the Mg4ZnSe5(11-20) surface [No. 160] (from the bulk band edges) was studied in ML-r2SCAN+rVV10, where its ionisation energy equals 6.3 eV.